These calculated values have been blurred a little, so none is exact.

Turning to Sn diffusing interstitially in O2Ti (P42/mnm, rutile, +4 charge state), the approximate r2SCAN meta-GGA migration barrier (along [1 0 0]) amounts to about 1.94 eV.
If approximate HSE06 + SOC is used for AlP/Zn0.8125Cd0.1875S on Zn0.8125Cd0.1875S(110) (remark: this method failed a lab check: barrier for electrons), the resulting electron barrier from the first layer into the second is about 0.18 eV.
[approximate r2SCAN meta-GGA] The transition level above valence band (-2/-3) for the B–Mg complex (B_Si–Mg_Si) in beta-N4Si3 is 2.23 eV.
The shift of the electron barrier obtained with approximate r²SCAN (VASP, relaxed, force limit: 0.01) for Sn_Si at the a-Hf0.50Si0.50/Si contact (plane 4, site 1, 4 Si neighbours, sample 4) is 0.04 eV.
